# Machine-learning estimates for materials that may not exist

When Ti10Sb6P [Cmc21] is calculated with ML-r2SCAN meta-GGA, the formation energy is -0.71 eV/atom.

We ran ML-r2SCAN meta-GGA on AuHfGe [P21/m] and found that its formation energy is -0.51 eV/atom.

We ran ML-r2SCAN meta-GGA on Ga2Rh4MnCr [P4/mmm] and found that its formation energy is -0.59 eV/atom.

We ran ML-r2SCAN meta-GGA on PtVTi2O [P4/mmm] and found that its formation energy is -1.51 eV/atom.